C8H12Ra2O11 (P-1, triclinic); ML-r²SCAN+rVV10; hole mass: 9.0 m_e
Ga4Pb3O9 (Cmm2, orthorhombic); an ML model of a calculation of effective masses (r²SCAN on HSE06's structure, without spin-orbit coupling); mean hole mass: 3.4 mₑ